Approximate values from a learned model for known or invented materials (not simulated directly):

Task: estimate the ML-r2SCAN+rVV10 shifted to the HSE06 gap result for H₁₀N₄NiP₁₀S₄ [No. 15].
Answer: long-wavelength birefringence 0.217

Q: What does ML-r2SCAN shifted to the HSE06 gap give for AgCs₂F₆La [No. 14]?
A: The long-wavelength birefringence is 0.0035.

Q: What does ML-r2SCAN shifted to the HSE06 gap give for Ba₂S₅ZnZr [No. 36]?
A: The long-wavelength birefringence is 0.135.

Q: What does ML-r2SCAN+rVV10 shifted to the HSE06 gap give for H₂₀N₂Zn₂₆ [No. 5]?
A: The long-wavelength birefringence is 0.236.

Q: What does ML-r2SCAN+rVV10 shifted to the HSE06 gap give for ClIMg [No. 12]?
A: The long-wavelength birefringence is 0.046.

Task: estimate the ML-r2SCAN shifted to the HSE06 gap result for CaMg₁₄O₁₆Zn [No. 47].
Answer: long-wavelength birefringence 0.0120

Task: estimate the ML-r2SCAN shifted to the HSE06 gap with spin–orbit coupling result for Ge₂O₂Rb₂S [No. 12].
Answer: long-wavelength birefringence 0.38

Task: estimate the ML-r2SCAN shifted to the HSE06 gap result for LiSO4 [Pnma].
Answer: long-wavelength birefringence 0.098

Task: estimate the ML-r2SCAN+rVV10 shifted to the HSE06 gap result for Ag₄Br₁₅Cu₆Tl₅ [No. 63].
Answer: long-wavelength birefringence 0.030

Task: estimate the ML-r2SCAN+U shifted to the HSE06 gap result for BaFeBiO6 [P312].
Answer: long-wavelength birefringence 0.213

Task: estimate the ML-r2SCAN shifted to the HSE06 gap result for LiSrGaF6 [P312].
Answer: long-wavelength birefringence 0.0038

Task: estimate the ML-r2SCAN shifted to the HSE06 gap result for ordered MgGe₀.₅Si₀.₅P₂ [No. 31].
Answer: long-wavelength birefringence 0.104